# Machine-learning estimates for known or invented materials

| Formula | Theory | Remark | Young's modulus [GPa] |
|---|---|---|---|
| amorphous Fe-Zr-Si (14 at.% Zr and 10 at.% Si, balance Fe) | ML-r²SCAN | a learned potential made the glass; the modulus is about 15% above a fully relaxed glass's | 133 |
| amorphous Ge9As77Se14 | ML-r²SCAN+rVV10 | a learned potential made the glass | 28.4 |
| amorphous Na75Si25 oxide | ML-r²SCAN+rVV10 | a learned potential made the glass | 46.7 |
| amorphous hafnium aluminum titanium oxide (Hf<sub>0.52</sub>Al<sub>0.3</sub>Ti<sub>0.18</sub>O<sub>1.85</sub>) | ML-r²SCAN+rVV10 | a learned potential made the glass | 149 |
| amorphous Te-As-Ge (38 at.% As and 14 at.% Ge, balance Te) | ML-r²SCAN+rVV10 | a learned potential made the glass | 21.3 |
| amorphous gallium zinc tin indium oxide (Ga<sub>0.34</sub>Zn<sub>0.26</sub>Sn<sub>0.24</sub>In<sub>0.16</sub>O<sub>1.49</sub>) | ML-r²SCAN+rVV10 | a learned potential made the glass | 113 |
| amorphous Te-Se-Ge-Sb (29 at.% Se, 24 at.% Ge and 16 at.% Sb, balance Te) | ML-r²SCAN+rVV10 | a learned potential made the glass | 20.7 |
| amorphous Ge₀.₃₁Sn₀.₃In₀.₂₁Ga₀.₁₈Ox | ML-r²SCAN+rVV10 | a learned potential made the glass | 103 |